Surrogate-model predictions

Ca₄Sb₂O(001) with an Ir(111) overlayer
functional: estimated r²SCAN+rVV10
remark: this method failed a lab check: work of separation
work of separation W_sep: 2.1 J m⁻²

NdOCl(001) with a Ni₃Si(100) overlayer
functional: estimated r²SCAN+rVV10
remark: this method failed a lab check: work of separation
work of separation W_sep: 0.8 J m⁻²

TiRe(100) with an Os(10-11) overlayer
functional: estimated r²SCAN+rVV10
work of separation W_sep: 6.2 J m⁻²

AlB2-type YSi₂(11-20) with a NiMnSb(111) overlayer
functional: estimated r²SCAN+rVV10
work of separation W_sep: 2.8 J m⁻²

Mo(111) with a MoN(10-11) overlayer
functional: estimated r²SCAN+rVV10
work of separation W_sep: 3.9 J m⁻²

CaHCl(001) with a Ti₂C(100) overlayer
functional: estimated r²SCAN+rVV10
remark: this method failed a lab check: work of separation
work of separation W_sep: 0.4 J m⁻²

PtTe₂(0001) with a hexagonal NbN(10-10) overlayer
functional: estimated r²SCAN+rVV10
work of separation W_sep: 0.5 J m⁻²

ZrMo₂(111) with a Ru(0001) overlayer
functional: estimated r²SCAN+rVV10
work of separation W_sep: 5.8 J m⁻²

ZnTe(100) with a Cs(100) overlayer
functional: estimated r²SCAN+rVV10
remark: this method failed a lab check: work of separation
work of separation W_sep: 1 J m⁻²

hexagonal NbN(10-10) with a Na(100) overlayer
functional: estimated r²SCAN+rVV10
work of separation W_sep: 1.2 J m⁻²

Pnma ScAlO3(110) on Fm-3m MgS(100)
functional: estimated r²SCAN+rVV10
work of separation W_sep: 0.7 J m⁻²

PbTi₃O₇(100) with a Zr₅Te₄(100) overlayer
functional: estimated r²SCAN+rVV10
remark: this method failed a lab check: work of separation
work of separation W_sep: 1 J m⁻²

BaZnOS(010) with a ScPt₃(100) overlayer
functional: estimated r²SCAN+rVV10
remark: this method failed a lab check: work of separation
work of separation W_sep: 1.4 J m⁻²

Li₂AgSb(110) with a PbTe(110) overlayer
functional: estimated r²SCAN+rVV10
work of separation W_sep: 1 J m⁻²

Fm-3m LaTe(100) on P63/mmc Ho(0001)
functional: estimated r²SCAN+rVV10
work of separation W_sep: 1.4 J m⁻²

LaCd(100) with a LiTl(110) overlayer
functional: estimated r²SCAN+rVV10
work of separation W_sep: 1.5 J m⁻²